UNi2Ge2 [I4/mmm, no. 139] was studied in ML-r2SCAN meta-GGA, where its cohesive energy (E_coh) equals 5.02 eV per atom. V4ReW [P-3m1, no. 164] was studied in ML-r2SCAN meta-GGA, where its cohesive energy (E_coh) equals 5.92 eV per atom. Within ML-r2SCAN+rVV10, Tl3La2AcTe6 [C2/m, no. 12] is found to have a cohesive energy (E_coh) of 4.17 eV per atom. W2TaN5 [P31m, no. 157] was studied in ML-r2SCAN meta-GGA, where its cohesive energy (E_coh) equals 6.68 eV per atom. Pd5S4 [P21/c, no. 14] was studied in ML-r2SCAN meta-GGA, where its cohesive energy (E_coh) equals 3.97 eV per atom. Within ML-r2SCAN meta-GGA, TlInPdRe3 [P-6] is found to have a cohesive energy (E_coh) of 5.13 eV per atom. Within ML-r2SCAN+rVV10, ordered In0.75Al0.25Sb [I-43m, no. 217] is found to have a cohesive energy (E_coh) of 3.04 eV per atom. Within ML-r2SCAN meta-GGA, Sn3Mn2RhGe3 [Pmm2, no. 25] is found to have a cohesive energy (E_coh) of 3.75 eV per atom. Within ML-r2SCAN meta-GGA, CaY3Se4 [I4/mmm, no. 139] is found to have a cohesive energy (E_coh) of 5.15 eV per atom. Within ML-r2SCAN meta-GGA, Ba3Cr4VO15 [P4/mbm] is found to have a cohesive energy (E_coh) of 5.48 eV per atom. Rb3TlF6 [R3, no. 146] was studied in ML-r2SCAN+rVV10, where its cohesive energy (E_coh) equals 3.66 eV per atom. K2Cd3SiTe3Se3 [P1, no. 1] was studied in ML-r2SCAN meta-GGA, where its cohesive energy (E_coh) equals 2.78 eV per atom. Ba2Au7Sb [P-4m2, no. 115] was studied in ML-r2SCAN meta-GGA, where its cohesive energy (E_coh) equals 3.59 eV per atom. Zr4CoAu [P4/mcc, no. 124] was studied in ML-r2SCAN meta-GGA, where its cohesive energy (E_coh) equals 5.49 eV per atom. Within ML-r2SCAN meta-GGA, In2GeF6 [P63mc, no. 186] is found to have a cohesive energy (E_coh) of 3.89 eV per atom. YIr6B4 [P6/mmm] was studied in ML-r2SCAN meta-GGA, where its cohesive energy (E_coh) equals 7.03 eV per atom. Within ML-r2SCAN meta-GGA, Zr2N2S [P-3m1, no. 164] is found to have a cohesive energy (E_coh) of 6.73 eV per atom. Na2HgGeSSe3 [Imm2, no. 44] was studied in ML-r2SCAN+rVV10, where its cohesive energy (E_coh) equals 2.98 eV per atom. Sr3C14O3 [P-1, no. 2] was studied in ML-r2SCAN+rVV10, where its cohesive energy (E_coh) equals 7.03 eV per atom. Within ML-r2SCAN meta-GGA, Sc2Cd3Sn3 [P63/mcm, no. 193] is found to have a cohesive energy (E_coh) of 2.89 eV per atom. Within ML-r2SCAN meta-GGA, Rb2NaAlO3 [P-1, no. 2] is found to have a cohesive energy (E_coh) of 4.23 eV per atom. Within ML-r2SCAN meta-GGA, BaSr2Sn6 [P6/mmm] is found to have a cohesive energy (E_coh) of 3.29 eV per atom. Y3CuW3 [C2/m, no. 12] was studied in ML-r2SCAN meta-GGA, where its cohesive energy (E_coh) equals 5.73 eV per atom. Sr3MgSe4 [Pmmm, no. 47] was studied in ML-r2SCAN+rVV10, where its cohesive energy (E_coh) equals 4.39 eV per atom. Within ML-r2SCAN meta-GGA, Hf4C2S [R-3m, no. 166] is found to have a cohesive energy (E_coh) of 7.40 eV per atom. Within ML-r2SCAN+rVV10, CsCuPoTe3 [P212121, no. 19] is found to have a cohesive energy (E_coh) of 2.87 eV per atom. Within ML-r2SCAN meta-GGA, BaSr3Ga2 [Pmc21] is found to have a cohesive energy (E_coh) of 2.48 eV per atom. Within ML-r2SCAN meta-GGA, Mn3Ca5 [I-42m, no. 121] is found to have a cohesive energy (E_coh) of 2.43 eV per atom. Sb3Ir2Zn [P4/mmm, no. 123] was studied in ML-r2SCAN meta-GGA, where its cohesive energy (E_coh) equals 3.97 eV per atom. Within ML-r2SCAN+rVV10, LaPt5 [P6/mmm, no. 191] is found to have a cohesive energy (E_coh) of 6.55 eV per atom. Within ML-r2SCAN+rVV10, Ge3O2H2 [C2/c, no. 15] is found to have a cohesive energy (E_coh) of 3.96 eV per atom. C2H24Mn2N22O8 [P-1, no. 2] was studied in ML-r2SCAN+rVV10, where its cohesive energy (E_coh) equals 3.89 eV per atom.